Rough figures, taken from calculations and perturbed at random.

For a system consisting of a PtS2/HfSSe van der Waals heterostructure (remark: this method failed a lab check: barrier for holes), the approximate r²SCAN+rVV10 with HSE06 band edges band offset VBM(bottom layer) − VBM(top layer) is about 1.01 eV.
The value we adopt for the approximate r²SCAN+rVV10 with HSE06 band edges band offset VBM(bottom layer) − VBM(top layer) of a GeI2/BiITe van der Waals heterostructure (remark: this method failed a lab check: barrier for holes) is about 0.08 eV.
If you need the band offset VBM(bottom layer) − VBM(top layer) for a SnS/In2Se3-down van der Waals heterostructure (remark: this method failed a lab check: barrier for holes), approximate r²SCAN+rVV10 with HSE06 band edges gives 0.1 eV.
Result for a GeS/HfS2 van der Waals heterostructure (remark: this method failed a lab check: barrier for holes), approximate r²SCAN+rVV10 with HSE06 band edges level, band offset VBM(bottom layer) − VBM(top layer): -1.12 eV.
With the approximate r²SCAN+rVV10 with HSE06 band edges functional, the band offset VBM(bottom layer) − VBM(top layer) for a MgPSe3/SiH van der Waals heterostructure (remark: this method failed a lab check: barrier for holes) works out to 0.66 eV.
Going by approximate r²SCAN+rVV10 with HSE06 band edges, the band offset VBM(bottom layer) − VBM(top layer) for PbI2 on Sb2Te3 (remark: this method failed a lab check: barrier for holes) should be about 1.8 eV.
For a MoTe2/BiTeI van der Waals heterostructure (remark: unreliable, as it has next to no gap; this method failed a lab check: barrier for holes), the band offset VBM(bottom layer) − VBM(top layer) expected from approximate r²SCAN+rVV10 with HSE06 band edges is about -0.97 eV.
This section concerns PtSTe on In2Se3-oct (remark: unreliable, as it has next to no gap; this method failed a lab check: barrier for holes), whose band offset VBM(bottom layer) − VBM(top layer) in approximate r²SCAN+rVV10 with HSE06 band edges is about -1.74 eV.
Going by approximate r²SCAN+rVV10 with HSE06 band edges, the band offset VBM(bottom layer) − VBM(top layer) for a Mo0.5W0.5Te2/PtSSe van der Waals heterostructure (remark: this method failed a lab check: barrier for holes) should be about -1.6 eV.
